Formula  Symmetry  Case  Theory  Volumetric heat capacity at constant volume [MJ/(m³ K)]
MgPt(ScO3)2  R-3  at 300 K  ML-r2SCAN  2.77
cubic Ag1 Ba2 O6 Y1  Fm-3m  absolute temperature 300 K  ML-r2SCAN  2.36